# Values estimated by a neural network for real and hypothetical materials

Q: What does ML-r²SCAN give for Pd2GaAl8 [C2/m]?
A: The shear modulus G is 52 GPa.

Q: What does ML-r²SCAN+U give for La9Ti4Fe14Cu3O46 [P-1]?
A: The shear modulus G is 77 GPa.

Task: estimate the ML-r²SCAN result for Cs2Zr3Si2O6 [Imma].
Answer: shear modulus G 37 GPa

Task: estimate the ML-r²SCAN result for the yttrium zirconium cobalt silicide YZr3Co6Si12 [P3m1].
Answer: shear modulus G 100 GPa